Estimates from a network trained on simulations for materials that may not exist:

According to ML-r2SCAN+rVV10, GaCdCuS3 (No. 20) has a bulk modulus of 79 GPa.